Surrogate-model predictions

* PbSe (110)/ZnSnSb2 (110) junction: ML-estimated r2SCAN+rVV10 W_sep 0.9 J m-2
* WSi2 (110)/SnSe2 (0001) junction: ML-estimated r2SCAN+rVV10 (remark: this method failed a lab check: work of separation) W_sep 1.2 J m-2
* Ag (111)/CuAl2 (101) junction: ML-estimated r2SCAN+rVV10 W_sep 2.1 J m-2
* Fm-3m TiN(100) on Pa-3 PtAs2(100): ML-estimated r2SCAN+rVV10 (remark: this method failed a lab check: work of separation) W_sep 1.7 J m-2
* YB12 (111)/TlI (010) junction: ML-estimated r2SCAN+rVV10 (remark: this method failed a lab check: work of separation) W_sep 0.5 J m-2
* TiC (100)/MnIr (112) junction: ML-estimated r2SCAN+rVV10 W_sep 3.1 J m-2
* Pm-3m RuAl(110) on R-3m KTbS2(0001): ML-estimated r2SCAN+rVV10 (remark: this method failed a lab check: work of separation) W_sep 0.4 J m-2
* Ta (111)/AlInAs2 (100) [zincblende (110)] junction: ML-estimated r2SCAN+rVV10 (remark: this method failed a lab check: work of separation) W_sep 3 J m-2